Machine-learning estimates, not calculations

| crystal | method | remark | work of separation W_sep [J m-2] |
|---|---|---|---|
| tellurium(10-10) with a dititanium nitride (110) overlayer | ML-r2SCAN+rVV10 | this method failed a lab check: work of separation | 3.4 |
| magnesium titanate (10-14) with a PdHg(101) overlayer | ML-r2SCAN+rVV10 | this method failed a lab check: work of separation | 0.7 |
| zinc metasilicate (100) with a copper(111) overlayer | ML-r2SCAN+rVV10 | this method failed a lab check: work of separation | 1.3 |
| SrIn2P2(0001) with a scandium(III) telluride (001) overlayer | ML-r2SCAN+rVV10 | - | 1 |
| Mo2GaC(10-12) with a Ti2AlN(10-10) overlayer | ML-r2SCAN+rVV10 | - | 3.6 |
| Sr2Sn(100) with a hafnium triselenide (10-1) overlayer | ML-r2SCAN+rVV10 | - | 1.5 |
| InGaSb2(001) [zincblende (100)] with a neodymium oxychloride (001) overlayer | ML-r2SCAN+rVV10 | - | 0.2 |
| strontium cyanamide (01-12) with a V3B2(100) overlayer | ML-r2SCAN+rVV10 | this method failed a lab check: work of separation | 1.9 |
| I4/m Zr5Te4(100) on I-4 ZnAl2Se4(100) | ML-r2SCAN+rVV10 | this method failed a lab check: work of separation | 0.8 |
| diiridium phosphide (110) with a SrPd5(0001) overlayer | ML-r2SCAN+rVV10 | - | 3.5 |
| Pm-3m Ni3Ge(110) on Fd-3m C(110) | ML-r2SCAN+rVV10 | this method failed a lab check: work of separation | 5.1 |
| tellurium(10-10) with a BaPd(010) overlayer | ML-r2SCAN+rVV10 | this method failed a lab check: work of separation | 1.8 |
| silver(111) with a copper dialuminide (101) overlayer | ML-r2SCAN+rVV10 | - | 2.1 |
| rhombohedral germanium telluride (11-20) with a cesium auride (100) overlayer | ML-r2SCAN+rVV10 | - | 0.8 |
| barium triselenide (101) with a platinum silicide (101) overlayer | ML-r2SCAN+rVV10 | this method failed a lab check: work of separation | 1.2 |
| iron(110) in contact with germanium dioxide (101) (rutile type) | ML-r2SCAN+rVV10 | this method failed a lab check: a work of adhesion's change between two substrates | 2.5 |